According to ML-r2SCAN+rVV10, a single Te ↔ Si site swap in AsNaSiTe (Pca21, #29) (charge: 0) has an E_f (close antisite pair) of 2.82 eV.

According to ML-DFT (r2SCAN), Ag and Al on each other's sites in AgAl3Sb2Se2 (P-4m2) (charge: 0) has an E_f (close antisite pair) of 1.15 eV.

At the ML-DFT (r2SCAN) level, Sc and Au on each other's sites in Sc3SbAu2O4 (P21/m) (charge: 0) shows an E_f (close antisite pair) of 4.96 eV.

At the ML-r2SCAN+rVV10 level, a single Ag ↔ Cd site swap in Ag2CdS2 (I41/amd, #141) (charge: 0) shows an E_f (close antisite pair) of 0.64 eV.

At the ML-DFT (r2SCAN) level, a single Rh ↔ Ge site swap in GeRh3 (Pmmn, #59) (charge: 0) shows an E_f (close antisite pair) of 1.17 eV.

According to ML-DFT (r2SCAN), a single Te ↔ Hf site swap in Hf3Te (P42/n, #86) (charge: 0) has an E_f (close antisite pair) of 2.53 eV.

At the ML-DFT (r2SCAN) level, a single V ↔ Sc site swap in B6Sc2V (Pbam, #55) (charge: 0) shows an E_f (close antisite pair) of 2.45 eV.

At the ML-r2SCAN+rVV10 level, a single P ↔ O site swap in O5P2 (P21/m, #11) (charge: 0) shows an E_f (close antisite pair) of 7.85 eV.